formula  symmetry  theory  atomisation energy per atom [eV atom⁻¹]
Cr2Co5As8Pd5  No. 123  ML-r2SCAN  3.92
Pd2PtSnBi2  P63/mmc  ML-r²SCAN+rVV10  4.28
SnBiSb  No. 162  ML-r²SCAN+rVV10  2.91
Ca3TiTa3N8  No. 166  ML-r2SCAN  6.33
Ba3La3Sn4Pt8Rh4  No. 12  ML-r2SCAN  5.33
Sc2MnCu5Pt2  No. 6  ML-r2SCAN  4.70
NaSrBr3  No. 148  ML-r2SCAN  3.51
La3V4In12Ga6Ir3  P4/mmm  ML-r2SCAN  3.88
Au2ZnSiTe2Se2  No. 42  ML-r²SCAN+rVV10  3.25
K3LiSr2Si2O8  Pc  ML-r²SCAN+rVV10  5.34
LuAl21In3Sb7Te16  No. 2  ML-r²SCAN+rVV10  3.52
LaBi3S6  R3m  ML-r²SCAN+rVV10  3.95